Machine-learning estimates, not calculations

ML-estimated HSE06 run on baddeleyite-type HfO2, nearest-neighbor pair of a Hf vacancy and In substituting for Hf finished: binding energy for In_Hf(-1) + v_Hf(-2) → In_Hf–v_Hf(-3) = 0.08 eV
estimated HSE06 run on low quartz (SiO2), Si_O substitution beside P replacing a Si atom finished: complex binding energy for total charge -1 = 4.03 eV
ML-estimated HSE06 run on baddeleyite (ZrO2), substitutional As on the O site next to the Co_i defect (remark: shallow levels aren't counted) finished: (-1/-2) level measured from the valence band maximum = 4.9 eV